# Output of a DFT surrogate for known or invented materials (not first-principles results)

ML zirconium diselenide supported on titanium nitride (100)
functional: ML-r2SCAN+rVV10 with HSE06 band edges
remark: this method failed a lab check
electron barrier: 0.18 eV

ML hafnium diselenide supported on zirconium(0001)
functional: ML-r2SCAN+rVV10 with HSE06 band edges
remark: this method failed a lab check
electron barrier: 0.23 eV

ML zirconium trisulfide supported on iridium ditelluride
functional: ML-r2SCAN+rVV10 with HSE06 band edges
remark: this method failed a lab check
electron barrier: 0.43 eV

ML palladium disulfide supported on graphite
functional: ML-r2SCAN+rVV10 with HSE06 band edges
remark: this method failed a lab check
electron barrier: 0.65 eV

monolayer MoSSe (S side down) on TiSe2
functional: ML-r2SCAN+rVV10 with HSE06 band edges
remark: this method failed a lab check
electron barrier: 1.03 eV

ML MoSi₂N₄ supported on titanium nitride (110)
functional: ML-r2SCAN+rVV10 with HSE06 band edges
remark: this method failed a lab check
electron barrier: -0.09 eV

ML germanium selenide supported on platinum(110)
functional: ML-r2SCAN+rVV10 with HSE06 band edges
remark: this method failed a lab check
electron barrier: 0.90 eV

ML bismuth oxyiodide supported on 1T-TaSe₂
functional: ML-r2SCAN+rVV10 with HSE06 band edges
remark: this method failed a lab check
electron barrier: 0.20 eV

ML palladium diselenide supported on tantalum carbide (100)
functional: ML-r2SCAN+rVV10 with HSE06 band edges
remark: this method failed a lab check
electron barrier: 0.77 eV

ML antimony telluride supported on palladium(100)
functional: ML-r2SCAN+rVV10 with HSE06 band edges
remark: this method failed a lab check
electron barrier: 0.03 eV

ML lead iodide supported on hafnium(101̄0)
functional: ML-r2SCAN+rVV10 with HSE06 band edges
remark: this method failed a lab check
electron barrier: 0.94 eV

ML gallium telluride supported on rhenium(0001)
functional: ML-r2SCAN+rVV10 with HSE06 band edges
remark: this method failed a lab check
electron barrier: 0.56 eV